# A fitted model's guesses for real and hypothetical materials

amorphous B₅₃C₂₅N₁₇Si₅ (ρ = 2.797 g/cm³) by ML-r²SCAN+rVV10 (remark: a learned potential made the glass) -> ΔE_f -0.08 eV atom⁻¹
amorphous (SiO₂)₀.₈₈₉(Y₂O₃)₀.₁₁₁ by ML-r²SCAN+rVV10 (remark: a learned potential made the glass) -> modulus of elasticity in tension 71 GPa
(010) EuSbO₄ surface in P2/c, from the bulk band edges by ML-r²SCAN+U -> valence band maximum below the vacuum level 7.12 eV
amorphous Al62Zr34Bi4 oxide by ML-r2SCAN (remark: a learned potential made the glass) -> static dielectric constant 14.3